Neural-network predictions for materials that may not exist (not simulated directly):

compound & symmetry & theory & intrinsic resistivity at 300 K [uOhm cm] \\
\hline
monoclinic Na$_3$Tl$_2$RuO$_6$ & C2/m, #12 & ML-r2SCAN meta-GGA & 111 \\
NaCl-type PuBi & - & ML-DFT (PBEsol) & 57 \\
tetragonal Co$_3$PtMn$_4$ & I4/mmm, #139 & ML-r2SCAN meta-GGA & 15.7 \\
Ti3Ta2Ir3O & P63/mcm & ML-r2SCAN meta-GGA & 119 \\
Zr3GeN & Cm & ML-r2SCAN meta-GGA & 52 \\
orthorhombic Sr$_2$Zn$_4$GaAl$_3$ & Immm, #71 & ML-r2SCAN meta-GGA & 15.0 \\
tetragonal FeIn$_3$ & P4$_2$/mnm, #136 & ML-r2SCAN meta-GGA & 82 \\
orthorhombic Mg$_3$As & Cmcm, #63 & ML-r2SCAN meta-GGA & 25.6 \\
cubic Mg$_4$RhPd & F$\bar{4}$3m, #216 & ML-DFT (PBEsol) & 20.1 \\
monoclinic HfMnCoSi$_2$ & C2/m, #12 & ML-PBEsol with spin–orbit coupling & 94 \\
SrAg5Ge2 & Immm & ML-DFT (PBEsol) & 20.2 \\
NaIn4 & I4/mmm & ML-r2SCAN meta-GGA & 21.4 \\
NaAuIn4 & Cmcm & ML-r2SCAN meta-GGA & 18.9 \\
orthorhombic Mn$_3$C$_2$ & Cmm2, #35 & ML-r2SCAN meta-GGA & 68 \\
tetragonal Sr$_2$CaZnN & P4/mmm, #123 & ML-r2SCAN meta-GGA & 47 \\
cubic Hf$_4$BC$_3$ & Pm$\bar{3}$m, #221 & ML-r2SCAN meta-GGA & 18.7 \\
tetragonal Sc$_8$FeNi$_2$Ir$_4$Rh$_7$ & I4$_1$/a, #88 & ML-r2SCAN meta-GGA & 22.2 \\
monoclinic LaGa$_2$P$_3$ & Pc, #7 & ML-r2SCAN meta-GGA & 80 \\
tetragonal ZrPtGe$_3$ & I4mm, #107 & ML-PBEsol with spin–orbit coupling & 41.7 \\
trigonal YZn$_3$Ir$_2$ & P3m1, #156 & ML-r2SCAN meta-GGA & 37.0 \\
orthorhombic Hf$_3$Pt$_2$Al$_9$ & Imm2, #44 & ML-r2SCAN meta-GGA & 38.0 \\
orthorhombic K$_2$AgAu$_2$ & Imm2, #44 & ML-PBEsol with spin–orbit coupling & 17.2 \\
Sc4BiTe3 & P63/mmc & ML-r2SCAN meta-GGA & 48 \\
monoclinic Hf$_3$TiSb$_4$Pd$_8$ & C2/m, #12 & ML-DFT (PBEsol) & 67 \\
CaNi3Se4 & C2/m & ML-r2SCAN meta-GGA & 75 \\
cubic Rh$_2$TiGa & Fm$\bar{3}$m, #225 & ML-DFT (PBEsol) & 52 \\
MnP-type RuAs & - & ML-DFT (PBEsol) & 94 \\
tetragonal MnCoIr$_2$ & P4/mmm, #123 & ML-DFT (PBEsol) & 14.6 \\
Zn12InNi3N4 & P63mc & ML-r2SCAN meta-GGA & 39.7 \\
orthorhombic Ti$_5$Ga$_2$Te$_2$ & Cmce, #64 & ML-r2SCAN meta-GGA & 134 \\
Li4Ca4ScAl3Co4 & R-3m & ML-r2SCAN meta-GGA & 49 \\
tetragonal Sc$_2$Au$_3$Ga$_5$ & P4/mnc, #128 & ML-r2SCAN meta-GGA & 42.1 \\